ML-r²SCAN predicts that the (101) surface of CaNb2O4 (Pnnm) has an ionisation energy of 3.22 eV. ML-r²SCAN gives a (101̄0)-oriented surface of trigonal Al₂Ti₂O₇ (aluminum titanium oxide) (P3̄1m) an ionisation energy of 7.22 eV. ML-r²SCAN predicts that the (11-3) surface of Na2MnRh2S6 (C2/m) has an ionisation energy of 5.07 eV. ML-r²SCAN predicts that a (0 0 1)-oriented surface of monoclinic RbCu₃Se₂ (rubidium copper selenide) (C2/m) has an ionisation energy of 1.54 eV. ML-r²SCAN gives the (010) surface of BaInAlTiO6 (Pc) an ionisation energy of 5.84 eV. ML-r²SCAN predicts that a (2 0 1)-oriented surface of monoclinic Ca₆Ga₂O₈NH₂F (C2) has an ionisation energy of 4.55 eV. ML-r²SCAN gives a (0 1 2)-oriented surface of monoclinic BaSrNaSiO₄F (P2₁/c) an ionisation energy of 4.45 eV. ML-r²SCAN gives the (011) surface of Sb2P5O16 (Pc) an ionisation energy of 7.50 eV.